Estimated by a model fitted to DFT

We ran ML-predicted HSE06 on a single S atom replacing Si in the first coordination shell of the Ca-on-C substitution in 4H-SiC (remark: shallow levels aren't counted) and found that its transition level above valence band (+1/0) is 1.21 eV. We ran ML-estimated HSE06 on Br on O's site next to Ta on Zr's site in HfZrO4 (space group Pc) (an ordered alloy) and found that its complex binding energy for total charge +1 is 0.27 eV. When an extra Li atom between lattice sites next to one I atom in place of a host O atom in ferroelectric orthorhombic HfO2 is calculated with ML-estimated HSE06, the reaction energy gain for I_O(-1) + Li_i(-1) → I_O–Li_i(-2) is 0.7 eV. When the Ta_Al-Zr_Al complex in wurtzite AlN is calculated with ML-estimated HSE06, the fixed-charge binding energy for Ta_Al(0) + Zr_Al(0) → Ta_Al–Zr_Al(0) is 1.24 eV. We ran ML-predicted HSE06 on the Cd_Ga-S_O pair in β-Ga2O3 and found that its Fermi-level-dependent binding energy at mid-gap is 0.09 eV. We ran ML-HSE06 on a single Be atom replacing Ga as a nearest neighbour of Cl substituting for As in ZB GaAs and found that its binding energy (positive if they attract) (Be_Ga(-1) + Cl_As(0) → Be_Ga–Cl_As(-1)) is 0.49 eV. When the first-neighbour pair formed by Si at a site normally held by O and the Nb_Zr substitutional defect in monoclinic ZrO2 is calculated with surrogate HSE06 (remark: shallow levels aren't counted), the position of the -2/-3 level above the VBM is 5.04 eV. When interstitially diffusing Fe in the 0 charge state in Al2O3 (θ-phase) is calculated with ML-predicted r2SCAN, the migration energy is 0.17 eV.